TiC (100) contact to single-layer arsenene by ML-r2SCAN+rVV10 with HSE06 band edges (remark: this method failed a lab check) -> Schottky barrier Φ<sub>n</sub> 0.71 eV
monolayer ZrNCl on Ag(110) by ML-r2SCAN+rVV10 with HSE06 band edges (remark: this method failed a lab check) -> Schottky barrier Φ<sub>n</sub> 0.08 eV
PdBi<sub>2</sub> contact to single-layer WSSe (S side down) by ML-r2SCAN+rVV10 with HSE06 band edges (remark: this method failed a lab check) -> Schottky barrier Φ<sub>n</sub> 0.26 eV
V (110) contact to single-layer GaS by ML-r2SCAN+rVV10 with HSE06 band edges (remark: this method failed a lab check) -> Schottky barrier Φ<sub>n</sub> 1.46 eV
HfN (100) contact to single-layer Bi<sub>2</sub>Te<sub>3</sub> by ML-r2SCAN+rVV10 with HSE06 band edges (remark: this method failed a lab check) -> Schottky barrier Φ<sub>n</sub> -0.89 eV
VN (100) contact to single-layer WS<sub>2</sub> by ML-r2SCAN+rVV10 with HSE06 band edges (remark: this method failed a lab check) -> Schottky barrier Φ<sub>n</sub> 0.30 eV
monolayer MoS2 on Pt(100) by ML-r2SCAN+rVV10 with HSE06 band edges (remark: this method failed a lab check) -> Schottky barrier Φ<sub>n</sub> 0.91 eV
TaN (100) contact to single-layer BiOCl by ML-r2SCAN+rVV10 with HSE06 band edges (remark: this method failed a lab check) -> Schottky barrier Φ<sub>n</sub> -0.64 eV
IrTe<sub>2</sub> contact to single-layer BiOBr by ML-r2SCAN+rVV10 with HSE06 band edges (remark: this method failed a lab check) -> Schottky barrier Φ<sub>n</sub> 0.17 eV
PtTe contact to single-layer GaSe by ML-r2SCAN+rVV10 with HSE06 band edges (remark: this method failed a lab check) -> Schottky barrier Φ<sub>n</sub> 1.36 eV
Re (0001) contact to single-layer α-In<sub>2</sub>Se<sub>3</sub> (tetrahedral In down) by ML-r2SCAN+rVV10 with HSE06 band edges (remark: this method failed a lab check) -> Schottky barrier Φ<sub>n</sub> 0.14 eV
Cd (10-10) contact to single-layer PtTe<sub>2</sub> by ML-r2SCAN+rVV10 with HSE06 band edges (remark: this method failed a lab check) -> Schottky barrier Φ<sub>n</sub> 0.66 eV
Ni (111) contact to single-layer α-In<sub>2</sub>Se<sub>3</sub> (octahedral In down) by ML-r2SCAN+rVV10 with HSE06 band edges (remark: this method failed a lab check) -> Schottky barrier Φ<sub>n</sub> -0.32 eV
Y (0001) contact to single-layer HfSe<sub>2</sub> by ML-r2SCAN+rVV10 with HSE06 band edges (remark: this method failed a lab check) -> Schottky barrier Φ<sub>n</sub> 0.17 eV
monolayer GaTe on Ti3C2Cl2 by ML-r2SCAN+rVV10 with HSE06 band edges (remark: this method failed a lab check) -> Schottky barrier Φ<sub>n</sub> 1.04 eV
Rh (100) contact to single-layer HfS<sub>2</sub> by ML-r2SCAN+rVV10 with HSE06 band edges (remark: this method failed a lab check) -> Schottky barrier Φ<sub>n</sub> 0.60 eV